Predictions of a model fitted to DFT for materials that may not exist:

Al(001) on LiYF4(101) (scheelite structure); ML-r2SCAN+rVV10 with HSE06 band edges; electron Schottky barrier: 3.41 eV
interface of SrZr0.25Sn0.75O3 with La0.5Bi0.5InO3 on a (001) Sr0.5Pb0.5SnO3 substrate; an ML model of a dielectric-dependent hybrid+SOC (remark: this method failed a lab check); Ec(La0.5Bi0.5InO3) - Ec(SrZr0.25Sn0.75O3): -0.01 eV
MgSi3Hg2O9 in No. 5, interstitial Ca (Ca(i)); an ML model of the study of a defect (r2SCAN, against HSE06's band edges, with one trapped carrier's self-interaction removed) (remark: further charges may be stable); mid-gap defect formation energy in the most favourable chemical-potential limit: 2.14 eV
Zn2Sc2O5 in No. 14; ML-r2SCAN+rVV10; shear modulus of elasticity: 56 GPa
TlPb3HfNb3O13 in No. 146, neutral vacancy on the O sublattice (V(O)), O-rich; ML-DFT-r2SCAN; defect formation enthalpy ΔHf: 4.99 eV
CsPt(HF2)F4 in No. 5; ML-DFT-r2SCAN; E_form: -1.98 eV/atom
BeAlF5 in No. 71; ML-r2SCAN+U; hole effective mass: 4.8 m_0
Li6NCl3 in No. 73, vacancy on the Li sublattice (V(Li)); ML-r2SCAN with HSE06 band edges (remark: further charges may be stable); E(0/-) - E_VBM: 1.77 eV
Hf6Si11Ni18Ge in No. 35; ML-DFT-PBEsol; intrinsic resistivity at 300 K: 61 μΩ-cm
YCrSnO6 in No. 4; ML-DFT-HSE06; clamped-ion dielectric permittivity ε(∞): 5.37
a-Al0.56La0.44O1.5; ML-DFT-r2SCAN (remark: a learned potential made the glass); estimated Eg (with band tails): 4.08 eV
DyCo4B4 in No. 137; ML-DFT-r2SCAN; average linear thermal expansion coefficient at room temperature: 7.7 ppm/K
monolayer ZrNCl on HfTe2; ML-r2SCAN+rVV10 with HSE06 band edges (remark: this method failed a lab check); electron Schottky barrier: 0.32 eV
Ta3Ni2 in I4/mmm; ML-r2SCAN+rVV10; bulk modulus K: 226 GPa
a-Mg0.6Si0.31Al0.06Ti0.03O1.37; ML-DFT-r2SCAN (remark: a learned potential made the glass); estimated Eg (with band tails): 3.77 eV
Mg4TeSe3 in P-43m; ML-G0W0 from HSE06 with spin-orbit coupling; estimated energy gap: 3.93 eV
interface of β-Al0.75In0.5Ga0.75O3 with β-(Al0.375Ga0.625)2O3 on a (010) β-Al0.5In0.25Ga1.25O3 substrate; an ML model of a dielectric-dependent hybrid+SOC (remark: this method failed a lab check); Ev(β-Al0.75In0.5Ga0.75O3) - Ev(β-Al0.75Ga1.25O3): 0.01 eV
Al2Ti2O7 in No. 14, (10-1)-oriented surface; ML-DFT-r2SCAN; E_vac − E_VBM: 7.80 eV
BaSrY2NbNO10 in P-1; ML-DFT-HSE06; estimated energy gap: 4.14 eV
Mn2AlSi in I4/mmm, (118) surface; ML-DFT-r2SCAN; work function: 4.31 eV
β-Al0.5Ga1.5O3/β-Al0.75In0.25GaO3 on β-Al0.25Ga1.75O3(010); an ML model of a dielectric-dependent hybrid+SOC (remark: this method failed a lab check); Ev(β-Al0.5Ga1.5O3) - Ev(β-Al0.75In0.25GaO3): 0.04 eV
Sc2NiPt in No. 123, (112)-oriented surface; ML-DFT-r2SCAN; surface energy: 1.52 J m-2
BaAlYS4 in No. 11, (110)-oriented surface, from the bulk band edges; ML-DFT-HSE06; E_vac − E_VBM: 6.31 eV
single-layer germanium selenide/ruthenium aluminide (110) interface; ML-r2SCAN+rVV10 with HSE06 band edges (remark: this method failed a lab check); electron Schottky barrier: 0.87 eV
amorphous Ga0.6La0.4O1.5 on GaN; ML-r2SCAN with hybrid band edges (remark: a learned potential made the glass; this method failed a lab check); conduction band offset (Ga0.6La0.4O1.5 minus GaN): 1.14 eV
Si0.125Ge0.875/Si0.625Ge0.375 on Si0.25Ge0.75(001); ML-HSE06+SOC (remark: this method failed a lab check); Ev(Si0.125Ge0.875) - Ev(Si0.625Ge0.375): 0.35 eV
a-Ge0.93Lu0.07O1.965; ML-DFT-r2SCAN (remark: a learned potential made the glass); static k value: 6.54
HfRh6Ga6 in No. 71, (001)-oriented surface; ML-DFT-r2SCAN; surface energy: 1.70 J m-2
Mg4BaTe5 in No. 185; ML-HSEsol; estimated energy gap: 2.64 eV
(Sr,Sc)Ox-inserted amorphous SiO2/HfO2 (inserted cations: 75% Sr, 25% Sc); ML-DFT-r2SCAN (remark: a learned potential made the glass; this method failed a lab check; the HfO2 is largely crystalline); Vt shift: -0.958 V
ZnRu3O6 in No. 65; ML-r2SCAN+U; estimated energy gap: 0.00 eV
Ga11HfPd4O24 in C2; ML-r2SCAN+rVV10; bulk modulus K: 189 GPa